Approximate values from a learned model for materials that may not exist

When NiTi3V5O16 [P1] is calculated with ML-r2SCAN+U, the energy separation to the next valence band of the same spin is 0.067 eV.

We ran ML-r2SCAN+U on Mn2GaV3(PO4)6 [P1] and found that its energy separation to the next valence band of the same spin is 0.107 eV.